Estimates, from a fitted model

# ML-estimated bulk modulus [gigapascals]; ML-estimated heat conductivity [W/(m K)]; ML-estimated Debye temperature [K]; ML-estimated temperature of fusion [K]; ML-estimated heat of formation [eV per atom]
CaZnPb2O6, 129 2.96 339 1458 -1.6
TiZrAsSe2, 46.5 4.48 249 1677 -1.3
Ti5La, 75 6.3 292 1499 0.00
MgZrTiC, 104 26.4 453 1810 -0.55
BaN, 32.2 1.80 191 1139 -0.64
W0.07Hf0.93Si, 164 16.0 402 2473 -0.8
Mg3Zr3Te2O13, 92 1.96 433 1671 -2.8
PrO2Ir3 (P6/mmm), 227 12.3 292 2115 -1.2
PGeS, 22.2 5.7 251 922 -0.31
CuFeTm6S11, 80 1.73 281 1677 -2.0
CuTa2C, 221 22.9 298 2199 -0.31
Pd2AlMn, 141 39.7 275 1612 -0.67
Nb0.24Mo0.76B2, 277 46.6 734 2667 -0.47
Ca2.9Mg0.1Al2Si3O12, 167 6.3 815 1975 -3.4
Fe2Ge, 155 9.1 362 1242 -0.08
Ca2Bi1.5Fe0.5O5, 73 1.53 305 1375 -2.2
CrSe0.05Te0.95Cl, 25.3 2.35 223 1058 -0.9
F2In, 38.2 2.58 222 774 -2.4
TmO2, 180 5.2 418 2390 -3.4
Rb0.9Cs0.1ClO3, 16.9 1.01 211 539 -0.8
Ti0.7Nb0.3O0.0021, 119 11.8 239 1692 -0.03
NiFeS, 115 4.38 348 1231 -0.40
CoBr2O6, 23.9 2.49 246 583 -0.27
Ba4SrC4N8F2, 59 1.88 279 1403 -1.4